Estimated by a model fitted to DFT

- SiGe, ordered as zinc blende (the real alloy is random), 1NN complex of H at an interstitial site with interstitial C: surrogate HSE06 equilibrium binding energy at mid-gap 1.63 eV
- rhombohedral LaAlO3, Ta on Al's site next to interstitial Fe: ML-predicted HSE06 neutral binding energy 0.63 eV
- β-Si3N4, C on N's site next to Ta on Si's site: ML-predicted HSE06 stabilization energy of the pair in C_N(-1) + Ta_Si(0) → C_N–Ta_Si(-1) 0.11 eV
- litharge-type SnO, Be on Sn's site next to Sr on Sn's site: estimated HSE06 complex binding energy with E_F at mid-gap 0.45 eV
- β-Ga2O3, Co at an interstitial site and a single Ca atom replacing Ga on neighbouring sites: ML-predicted HSE06 binding energy at E_F = the conduction band's bottom 0.59 eV
- 4H-SiC, complex of a Sn_Si substitution and Zr at a C site: estimated HSE06 complex binding energy, Sn_Si(0) + Zr_C(+2) → Sn_Si–Zr_C(+2) 0.4 eV
- wurtzite GaN (P63mc), complex of interstitial Be and interstitial H: ML-estimated HSE06 neutral binding energy 2.79 eV
- polar orthorhombic HfO2, Mg_Hf-W_Hf pair: ML-predicted HSE06 pair binding energy at total charge -3 -0.18 eV
- wurtzite ZnO, nearest-neighbour configuration of Ag at a site normally held by Zn and the F interstitial: estimated HSE06 defect-pair binding energy for Ag_Zn(0) + F_i(0) → Ag_Zn–F_i(0) 0.75 eV
- α-quartz SiO2, germanium on the silicon site paired with a silicon interstitial: ML-HSE06 binding energy of the neutral pair 1.5 eV
- bixbyite Sc2O3, F_i defect and one Mn atom in place of a host Sc atom side by side: ML-predicted HSE06 stabilization energy of the pair in Mn_Sc(-1) + F_i(-1) → Mn_Sc–F_i(-2) -0.11 eV
- corundum (Al2O3), Sn on Al's site next to interstitial H: ML-estimated HSE06 binding energy (attraction positive) for Sn_Al(-1) + H_i(-1) → Sn_Al–H_i(-2) 0.3 eV
- Si2N2O (Cmc21), K interstitial with a vacancy on the O sublattice as its nearest neighbour: ML-predicted HSE06 binding energy (positive if they attract) (v_O(0) + K_i(+1) → v_O–K_i(+1)) 0.64 eV
- wurtzite BeO, single Be interstitial adjacent to In occupying one Be site: estimated HSE06 binding energy of the complex formed via In_Be(-1) + Be_i(-2) → In_Be–Be_i(-3) 1.16 eV
- zinc-blende BAs, single N atom replacing As and one Nb atom in place of a host B atom on neighbouring sites: ML-HSE06 binding energy when E_F lies at the conduction band's bottom 1.61 eV
- w-AlN, As_N-Ca_Al pair: ML-estimated HSE06 binding energy of the complex formed via As_N(+3) + Ca_Al(+1) + h⁺ → As_N–Ca_Al(+5) 2.59 eV
- hafnon (HfSiO4), Sb-on-Hf substitution directly beside Se occupying one O site: surrogate HSE06 binding energy of the neutral pair 0.68 eV
- bixbyite In2O3 (Ia-3), Re_In-Sn_In pair: ML-HSE06 binding energy (positive if they attract) (Re_In(+1) + Sn_In(+1) + e⁻ → Re_In–Sn_In(+1)) -0.27 eV
- zinc-blende ZnSe, Sr on Zn's site next to Y on Zn's site: ML-HSE06 binding energy (positive if they attract) (Fermi level at the valence band's top) -0.01 eV
- monoclinic ZrO2, substitutional Si on the Zr site paired with the W_Zr substitutional defect at nearest-neighbour distance: estimated HSE06 binding energy (positive if they attract) (Si_Zr(-1) + W_Zr(-1) → Si_Zr–W_Zr(-2)) 0.1 eV
- zinc-blende CdTe, complex of a H atom at an interstitial site and an extra, interstitial Mn atom: ML-HSE06 binding energy at E_F = the valence band's top -0.36 eV
- HfZrO4 (Pc), nearest-neighbour pair of one In atom in place of a host Hf atom and Be occupying one Hf site, an ordered alloy: ML-HSE06 association energy for Be_Hf(+1) + In_Hf(-1) → Be_Hf–In_Hf(0) 1.04 eV
- hexagonal La2O3, Si on La's site next to interstitial Cu: surrogate HSE06 energy released by the reaction Si_La(+1) + Cu_i(+2) → Si_La–Cu_i(+3) 0.58 eV
- crystalline InGaZnO4, with Ga and Zn ordered in rows, substitutional Zr on the Ga sublattice beside Cd replacing an In atom: surrogate HSE06 energy lowering upon pairing, Cd_In(-1) + Zr_Ga(+1) → Cd_In–Zr_Ga(0) 0.43 eV
- rutile TiO2, F at a site normally held by O and Zn at a site normally held by Ti on neighbouring sites: estimated HSE06 charge-neutral pair binding energy 2.71 eV
- zinc-blende GaP, complex of chlorine in place of one phosphorus atom and oxygen substituting for phosphorus: ML-HSE06 fixed-charge binding energy (q = +1) 1.31 eV
- diamond, substitutional H on the C sublattice next to interstitial Na: surrogate HSE06 binding energy (positive if they attract) (H_C(-3) + Na_i(+1) → H_C–Na_i(-2)) 4.67 eV
- silicon, interstitial H atom as a nearest neighbour of the F_i defect: surrogate HSE06 binding energy (positive if they attract) (Fermi level at the conduction band's bottom) 0.89 eV
- cubic BN, Sn replacing a B atom next to an extra, interstitial Cr atom: ML-predicted HSE06 charge-conserving binding energy for Sn_B(+1) + Cr_i(0) → Sn_B–Cr_i(+1) 0.99 eV
- 2H-WSe2 (P63/mmc), tantalum in place of one tungsten atom beside silicon in place of one selenium atom: ML-HSE06 binding energy with pair and constituents neutral 0.2 eV
- zircon-type ZrSiO4, complex of cadmium at a zirconium site and an yttrium atom occupying a zirconium site: estimated HSE06 neutral-state association energy 0.49 eV
- CuAu-I ordered InGaAs2 (P-4m2), vacancy of Ga next to a vacancy of In, an ordered alloy: ML-estimated HSE06 binding energy (positive if they attract) (Fermi level at mid-gap) 0.89 eV